Estimated by a model fitted to DFT

At the ML-r2SCAN+rVV10 level, a Rh(001) coating on PbWO4(001) (remark: this method failed a lab check: a work of adhesion's change between two substrates) shows a work of interfacial separation per unit area of 1.18 J/m2. At the ML-r2SCAN+rVV10 level, a Zr(0001)/CoGe(110) junction shows an interface separation energy of 4.15 J/m2. At the ML-r2SCAN+rVV10 level, a NbO(100)/ZrB2(10-11) junction shows an interface separation energy of 3.92 J/m2. According to ML-r2SCAN+rVV10, a Pb(111) coating on TiAl-terminated Ti3AlC(111) (remark: this method has passed no lab check, and failed one on pairs that react) has a work of interfacial separation per unit area of 2.15 J/m2. According to ML-r2SCAN+rVV10, a MgAl2O4(100)/KMgF3(100) junction has an interface separation energy of 1.25 J/m2. According to ML-r2SCAN+rVV10, a LaMg2(110)/OsSb2(110) junction (remark: this method failed a lab check: work of separation) has an interface separation energy of 2.47 J/m2. At the ML-r2SCAN+rVV10 level, a La(001) coating on HfSi(111) (remark: this method has passed no lab check, and failed one on pairs that react) shows a work of interfacial separation per unit area of 2.35 J/m2. At the ML-r2SCAN+rVV10 level, an AuZn(110)/V3S(100) junction shows an interface separation energy of 2.73 J/m2. At the ML-r2SCAN+rVV10 level, a tetragonal MoO2(101)/Re(0001) junction shows an interface separation energy of 3.04 J/m2. At the ML-r2SCAN+rVV10 level, a FeB(001)/TaAs2(20-1) junction shows an interface separation energy of 2.57 J/m2. According to ML-r2SCAN+rVV10, a Ni3Se2(10-11)/YRh2(100) junction has an interface separation energy of 2.09 J/m2. At the ML-r2SCAN+rVV10 level, a SrGa4(112)/ZrRh3(100) junction shows an interface separation energy of 3.77 J/m2.